Machine-learning estimates, not calculations

beta-Ga<sub>2</sub>O<sub>3</sub>, N-Mo pair (NO–MoGa) by ML-predicted HSE06 (remark: shallow levels aren't counted) -> charge-state transition level (+/2+) referenced to the VBM 2.23 eV
HfO2 (space group Pca21), N on O's site next to interstitial N by surrogate HSE06 (remark: shallow levels aren't counted) -> charge-state transition level (2-/0) referenced to the VBM 3.2 eV
ZnGaInO<sub>4</sub> (space group P2/m), S-Mg pair (SO–MgIn), an ordered alloy by ML-HSE06 (remark: shallow levels aren't counted) -> charge-state transition level (+/3+) referenced to the VBM 1.1 eV
ZrHfO<sub>4</sub> (space group Pc), Na-Ba pair (NaZr–BaHf), an ordered alloy by surrogate HSE06 (remark: shallow levels aren't counted) -> charge-state transition level (0/+) referenced to the VBM 0.71 eV
alpha-Al<sub>2</sub>O<sub>3</sub> (space group R-3c), Cu-Zr pair (Cu<sub>i</sub>–Zr<sub>Al</sub>) by estimated HSE06 (remark: shallow levels aren't counted) -> charge-state transition level (0/+) referenced to the VBM 6.22 eV
AlN, Li-In pair (LiAl–InAl) by ML-HSE06 (remark: shallow levels aren't counted) -> charge-state transition level (0/+) referenced to the VBM 0.45 eV
GaAs, vanadium interstitial complexed with the vanadium interstitial by ML-HSE06 (remark: shallow levels aren't counted) -> charge-state transition level (+/2+) referenced to the VBM 0.72 eV
hexagonal BN, Ta-Cl pair (TaB–ClN) by ML-predicted HSE06 (remark: shallow levels aren't counted) -> charge-state transition level (3+/4+) referenced to the VBM 0.95 eV
GaN, Mo-Hf pair (MoGa–HfGa) by surrogate HSE06 (remark: shallow levels aren't counted) -> charge-state transition level (0/+) referenced to the VBM 3.11 eV
4H-SiC (space group P63mc), Al on Si's site next to Mn on C's site by ML-HSE06 (remark: shallow levels aren't counted) -> charge-state transition level (2-/-) referenced to the VBM 2.9 eV
MgO, Ti-Al pair (TiMg–AlMg) by surrogate HSE06 (remark: shallow levels aren't counted) -> charge-state transition level (+/2+) referenced to the VBM 4.51 eV
zinc-blende GaP (space group F-43m), Cl on P's site next to F on P's site by ML-predicted HSE06 (remark: shallow levels aren't counted) -> charge-state transition level (2+/4+) referenced to the VBM 0.19 eV
InP, Ta-N pair (TaIn–NP) by ML-predicted HSE06 (remark: shallow levels aren't counted) -> charge-state transition level (0/+) referenced to the VBM 0.98 eV
monoclinic ZrO2 (space group P21/c), Hf on Zr's site next to interstitial Fe by estimated HSE06 (remark: shallow levels aren't counted) -> charge-state transition level (-/0) referenced to the VBM 5.02 eV
low quartz (SiO<sub>2</sub>), Na-Na pair (Na<sub>i</sub>–Na<sub>i</sub>) by ML-HSE06 (remark: shallow levels aren't counted) -> charge-state transition level (0/2+) referenced to the VBM 5.13 eV
hexagonal La<sub>2</sub>O<sub>3</sub> (space group P-3m1), Zr-Be pair (ZrLa–BeLa) by surrogate HSE06 (remark: shallow levels aren't counted) -> charge-state transition level (3-/2-) referenced to the VBM 5.08 eV
β-Si<sub>3</sub>N<sub>4</sub>, Sn-Nb pair (SnSi–NbSi) by ML-predicted HSE06 (remark: shallow levels aren't counted) -> charge-state transition level (-/0) referenced to the VBM 3.6 eV
bixbyite In<sub>2</sub>O<sub>3</sub>, Li-Ca pair (Li<sub>i</sub>–Ca<sub>In</sub>) by ML-HSE06 (remark: shallow levels aren't counted) -> charge-state transition level (0/+) referenced to the VBM 0.32 eV
Si, Cr-Sb pair (Cr<sub>i</sub>–Sb<sub>Si</sub>) by ML-predicted HSE06 (remark: shallow levels aren't counted) -> charge-state transition level (+/2+) referenced to the VBM 0.7 eV
zircon-type HfSiO<sub>4</sub>, H-W pair (H<sub>i</sub>–W<sub>Si</sub>) by ML-predicted HSE06 (remark: shallow levels aren't counted) -> charge-state transition level (+/3+) referenced to the VBM 3.09 eV
Ge, Mn-Se pair (Mn<sub>i</sub>–Se<sub>Ge</sub>) by ML-estimated HSE06 (remark: shallow levels aren't counted) -> charge-state transition level (2+/3+) referenced to the VBM 0.08 eV